Machine-learning estimates, not calculations

compound	symmetry	system	functional	remark	result
cubic scandium sesquioxide	Ia-3	carbon replacing oxygen neighboring silicon replacing scandium	estimated HSE06 hybrid DFT	shallow levels aren't counted	trap level Et − Ev (+5/+3) 2.41 eV
theta-aluminum(III) oxide	C2/m	carbon replacing oxygen neighboring gallium replacing oxygen	ML-HSE06 hybrid DFT	-	pairing energy (positive means attraction) for C_O′ + Ga_O′ -> (C_O-Ga_O)′′ 0.61 eV
4H-carborundum	-	phosphorus replacing silicon neighboring a chlorine interstitial	ML-HSE06 hybrid DFT	-	pairing energy (positive means attraction) for P_Si^{•} + Cl_i′ -> (P_Si-Cl_i)^{×} 0.67 eV
trigonal GeO2 (germanium(IV) oxide)	P3121	vanadium diffusing interstitially, α-quartz, q=+3	ML-predicted HSE06 hybrid DFT	-	migration barrier 0.89 eV
cubic CaF2 (calcium difluoride)	Fm-3m	silicon–vacancy pair moving on the calcium sublattice, fluorite-type, q=0	ML-estimated r2SCAN meta-GGA	-	migration barrier 2.1 eV
rhombohedral YOF (yttrium oxide fluoride)	R-3m	iron–vacancy pair moving on the yttrium sublattice, rhombohedral, q=-2	ML-estimated HSE06 hybrid DFT	-	migration barrier 2.9 eV
diamond (carbon)	-	potassium at a substitutional site neighboring a fluorine interstitial	estimated HSE06 hybrid DFT	-	pairing energy (positive means attraction) for K_C′ + F_i′ -> (K_C-F_i)′′ 1.84 eV
cubic cadmium(II) telluride	-	silicon replacing tellurium neighboring a hydrogen interstitial	ML-estimated HSE06 hybrid DFT	-	pairing energy (positive means attraction) for Si_Te^{×} + H_i^{•} -> (Si_Te-H_i)^{•} 1.02 eV
diamond-cubic Ge	Fd-3m	interstitial Be next to interstitial H	estimated HSE06 hybrid DFT	-	pairing energy (positive means attraction) for p-type limit, EF = Ev 0.98 eV
tetragonal ZrSiO4 (zirconium(IV) silicate)	I41/amd	silver diffusing interstitially, zircon-type, q=+2	estimated r2SCAN meta-GGA	-	migration barrier 0.26 eV
wurtzite aluminium nitride	P63mc	carbon replacing nitrogen neighboring iron replacing aluminum	ML-HSE06 hybrid DFT	shallow levels aren't counted	trap level Et − Ev (-1/-2) 4.46 eV
monoclinic HfO2	P21/c	In on Hf's site next to Nb on Hf's site	ML-estimated HSE06 hybrid DFT	-	pairing energy (positive means attraction) for In_Hf′ + Nb_Hf^{•} -> (In_Hf-Nb_Hf)^{×} 0.34 eV